Estimates for ideal, clean interfaces

## orthorhombic CaTi2O4 (021)/trigonal Ta2C (0001) interface
ML-r2SCAN+rVV10 results
work of separation: 3.67 J m⁻²

## tetragonal CuAl2 (211)/cubic Sc3InN (110) interface
ML-r2SCAN+rVV10 results
work of separation: 2.25 J m⁻²

## tetragonal Ni3P (100)/PbFCl-type BaHCl (001) interface
ML-r2SCAN+rVV10 results
remark: this method failed a lab check: work of separation
work of separation: 0.77 J m⁻²

## hexagonal InN (11-20)/cubic CaSe (100) interface
ML-r2SCAN+rVV10 results
work of separation: 1.78 J m⁻²

## Pnma LaScO3(100) on Pm-3m CsPbCl3(110)
ML-r2SCAN+rVV10 results
work of separation: 0.72 J m⁻²

## Pm-3m SrMg(100) on Pm-3m RbGeI3(100)
ML-r2SCAN+rVV10 results
remark: this method failed a lab check: work of separation
work of separation: 1.52 J m⁻²

## Ti-ended TiB2 (0001) (aluminium diboride type) with a Sb (0001) overlayer
ML-r2SCAN+rVV10 results
remark: this method has passed no lab check, and failed one on pairs that react
work of separation: 2.48 J m⁻²

## NiAs-type RhTe (10-11)/hexagonal Sc5Si3 (0001) interface
ML-r2SCAN+rVV10 results
work of separation: 3.18 J m⁻²

## hcp Os (10-10)/zircon-type TaBO4 (110) interface
ML-r2SCAN+rVV10 results
remark: this method failed a lab check: work of separation
work of separation: 1.93 J m⁻²

## Fm-3m YSb(100) on R-3m KLaS2(10-14)
ML-r2SCAN+rVV10 results
remark: this method failed a lab check: work of separation
work of separation: 1.02 J m⁻²

## TiSi2 (010) [Cmcm]/tetragonal BaTe2 (112) interface
ML-r2SCAN+rVV10 results
remark: this method failed a lab check: work of separation
work of separation: 1.54 J m⁻²

## P63/mmc AlTi4N3(0001) on R-3m RbPrSe2(0001)
ML-r2SCAN+rVV10 results
remark: this method failed a lab check: work of separation
work of separation: 0.55 J m⁻²

## half-Heusler HoNiSb (110)/tetragonal ZrO2 (100) interface
ML-r2SCAN+rVV10 results
work of separation: 1.45 J m⁻²

## pyrite-type PdAs2 (100)/antiperovskite Ti3InN (110) interface
ML-r2SCAN+rVV10 results
work of separation: 3.46 J m⁻²

## tetragonal CoGa3 (111)/hexagonal Hf3Al3C5 (0001) interface
ML-r2SCAN+rVV10 results
work of separation: 2.54 J m⁻²

## rutile IrO2 (101)/trigonal CaCd2As2 (0001) interface
ML-r2SCAN+rVV10 results
remark: this method failed a lab check: work of separation
work of separation: 1 J m⁻²